Ca₂NiZn₂ in Ibam
functional: ML-r2SCAN
11 component of the elastic stiffness tensor in Voigt notation: 66 GPa

LaFe₂As₂ in I4/mmm
functional: ML-r2SCAN
11 component of the elastic stiffness tensor in Voigt notation: 154 GPa

Cu₅Y in P6̄2m
functional: ML-r2SCAN
11 component of the elastic stiffness tensor in Voigt notation: 170 GPa

Mg₄Pd₂InGe in P6̄m2
functional: ML-r2SCAN
11 component of the elastic stiffness tensor in Voigt notation: 163 GPa